Estimates, from a fitted model

# ML-estimated band gap [eV]; ML-estimated energy of formation [eV/atom]
AgZnAs is 0.43 -0.13
Ca2BaGa2O6 is 4.71 -2.8
SbOBr0.62Cl0.38 is 2.92 -1.2
LiK2AsO4 is 5.43 -2.1
Hg0.96Cd0.04S is 1.42 -0.28
S0.8O0.2 (C2/c) is 2.61 -0.31
Li0.85Zn0.5Ge1.5Ga0.15N3 is 3.46 -0.51
NaTi2Bi0.97Nd0.03O6 is 3.33 -2.6
Hg0.95Mg0.05Se is 0.56 -0.27
KFe2I3O13 (Ima2) is 2.14 -0.8
Hf0.97Si0.03S2 (P-3m1) is 1.99 -1.8
TmTi2Ni2F15 is 3.70 -3.3
OsKO3 is 0.14 -1.5
Au3Zn5O9F is 2.19 -1.1
AgNbNa2S4 is 2.64 -1.0
Mn0.02Co0.98Cl2 is 3.88 -1.1